an amorphous SiO<sub>2</sub>/HfO<sub>2</sub> stack with an oxide layer whose cations are 75% polonium and 25% barium was studied in ML-r2SCAN (remark: a learned potential made the glass; this method failed a lab check; the HfO2 is largely crystalline), where its V<sub>t</sub> shift equals -1.05 V.